Estimates, from a fitted model

# ML-estimated band gap [eV]; ML-estimated bulk modulus B [GPa]; ML-estimated Vickers hardness H_V [GPa]; ML-estimated dielectric constant; ML-estimated formation enthalpy [eV/atom]
MnZnSe<sub>2</sub> 2.88 56 1.4 9.0 -0.8
TlSbSeS (R-3m) 1.02 26.4 0.39 95 -0.33
Cu1.62Ni0.38O 2.33 116 2.4 8.1 -0.69
TbGdO3 5.38 146 6.9 21.9 -3.8
Ag0.1Cu1.97Zn1.06Ge0.86Si0.1Se4 1.44 67 3.1 11.5 -0.45
Sr<sub>2</sub>Ca<sub>2</sub>Cu<sub>3</sub>HgO<sub>8</sub> 1.42 101 5.9 17.4 -2.0
AgDySe2 1.76 56 1.5 15.6 -1.4
Cs3Sb0.98Bi1.02Br9 2.39 14.0 0.57 13.6 -1.3